| Compound | Space group | Case | Method | Remark | Result |
|---|---|---|---|---|---|
| CaLaRh5As2 | P4/mmm | - | ML-r2SCAN | - | estimated band gap 0.00 eV |
| amorphous silicon-boron-carbon (16 at.% Si, 24 at.% B and 60 at.% C, 2.609 g/cc) | - | - | ML-r2SCAN | a learned potential made the glass | ε(0) 14.4 |
| Sc3YAs4 | P4/mmm | - | ML-r2SCAN | - | shear modulus G 59 GPa |
| HfO2/Lu3Tc interface | - | - | ML-r2SCAN | a learned potential made the glass; this method failed a lab check | effective work function (EWF) 3.29 eV |
| Sr2Nb5O9(001) (P4/mmm)/CuAlSe2(101) (I-42d) interface | - | - | ML-r2SCAN+rVV10 with HSE06 band edges | this method failed a lab check | Ec − EF at the interface 0.66 eV |
| SrLa6HfNi3Rh7 | Cm | - | ML-PBEsol | - | bulk modulus 91 GPa |
| Al2O3/CaIn interface | - | - | ML-r2SCAN | a learned potential made the glass; this method failed a lab check | effective work function (EWF) 3.33 eV |
| HfO2/Mo3W interface | - | - | ML-r2SCAN | a learned potential made the glass; this method failed a lab check | effective work function (EWF) 3.83 eV |
| Tl3Sc2US6 | C2/m | S-site F | ML-HSE06 | further charges may be stable | (+/0) donor level above the valence band 1.12 eV |
| amorphous SiO2/HfO2 with an oxide layer of 75% Eu and 25% Tc | - | - | ML-r2SCAN | a learned potential made the glass; this method failed a lab check; the HfO2 is largely crystalline | ΔVT -0.368 V |
| Ca3ZnS4 | P-43m | Ca-site Ge | an ML model of the study of a defect (r2SCAN+rVV10, against HSE06's band edges) | further charges may be stable | E_f(defect) at EF = (EV + EC)/2 for the most favorable chemical potentials 0.53 eV |
| Li8TaNb7O24 | R3 | - | ML-r2SCAN | without LO-TO splitting | highest optical phonon frequency at Γ 892 cm-1 |